copper(111)/scheelite-type barium tungstate (001)
functional: ML-r2SCAN+rVV10
equilibrium interface separation d_eq: 2.2 Å

hafnium(0001)/thortveitite-type yttrium disilicate (111)
functional: ML-r2SCAN+rVV10
equilibrium interface separation d_eq: 1.3 Å

silver(001)/scheelite-type YLF(101)
functional: ML-r2SCAN+rVV10
equilibrium interface separation d_eq: 2.2 Å

tungsten(110)/tugarinovite-type tungsten dioxide (111)
functional: ML-r2SCAN+rVV10
equilibrium interface separation d_eq: 1.7 Å

sodium(110)/wurtzite-type gallium nitride (11−20)
functional: ML-r2SCAN+rVV10
equilibrium interface separation d_eq: 2.1 Å

gold(001)/rock salt-type sodium chloride (001)
functional: ML-r2SCAN+rVV10
equilibrium interface separation d_eq: 3.0 Å

lead(001)/ilmenite-type magnesium titanate (10−14)
functional: ML-r2SCAN+rVV10
equilibrium interface separation d_eq: 2.3 Å

Pd(111) on Si-ended Mo3Si(110) (A15 structure)
functional: ML-r2SCAN+rVV10
equilibrium interface separation d_eq: 1.6 Å